Estimates, from a fitted model

For each compound: ML-estimated maximum zone-centre phonon frequency [cm-1]; ML-estimated polycrystalline bulk modulus [gigapascals]; ML-estimated energy of formation [eV/atom]
TmAlO$_{3}$: 730 211 -3.8
RbTa$_{2}$O$_{5}$: 930 130 -2.9
NbNiSe$_{4}$: 310 53 -0.66
AgTe4Pd: 180 54 -0.19
RuWO$_{4}$: 820 235 -1.7
KSi$_{2}$N$_{3}$: 1000 171 -1.2
Zr$_{3}$Na$_{6}$C$_{9}$I$_{6}$N$_{10}$: 1800 16.4 -0.57
Cu$_{2}$NaO$_{6}$Ti: 750 78 -1.6
RbCPO: 2000 15.3 -0.9
CuBr0.96Cl0.04: 160 36.9 -0.54
Ta$_{4}$GeS$_{8}$: 440 82 -1.1
Ca8TlV4PO21: 1000 81 -3.0
Nd$_{2}$MnNiO$_{6}$: 640 170 -2.8
RuN$_{2}$ (ruthenium dinitride): 900 339 0.26
Zn$_{0.95}$Ge$_{0.05}$: 210 76 -0.05
CuSe$_{4}$W: 300 32.5 -0.34
Gd$_{2}$W$_{2}$C$_{3}$: 790 164 -0.38
PtNiC$_{2}$: 1000 220 0.14
Zn2CdF6: 500 93 -2.5
Pt(SeO3)2: 830 35.1 -0.75
La$_{6}$SO$_{12}$: 860 120 -3.5
LiSbH$_{6}$: 1900 11.6 0.10
K$_{2}$ZnPbO$_{4}$: 560 62 -1.5
tetragonal NaAgN$_{2}$ (No. 123): 1400 35.0 0.21